A fitted model's guesses for known or invented materials (not simulated directly):

ML-DFT-r2SCAN predicts that Zn₃Pt₈ (space group #221) has a T_vis of a 10 nm film of 16.4 %.
ML-DFT-r2SCAN gives EuCuPt (space group P63/mmc) a T_vis of a 10 nm film of 26.2 %.
ML-DFT-r2SCAN predicts that Ba₃Au₄Ga₄ (space group #71) has a T_vis of a 10 nm film of 38.1 %.
ML-DFT-r2SCAN gives ordered SnIn₁.₅Ga₃.₅ (space group #10) a T_vis of a 10 nm film of 11.7 %.
ML-DFT-r2SCAN gives MgZrPtCo (space group #216) a T_vis of a 10 nm film of 22.6 %.
ML-r2SCAN+rVV10 gives CaPt₃O₈ (space group #166) a T_vis of a 10 nm film of 84.0 %.
ML-DFT-r2SCAN gives La₃V₂AgZn₃ (space group #189) a T_vis of a 10 nm film of 21.3 %.
ML-DFT-r2SCAN predicts that Y₃Cu₄Co₂ (space group #189) has a T_vis of a 10 nm film of 24.4 %.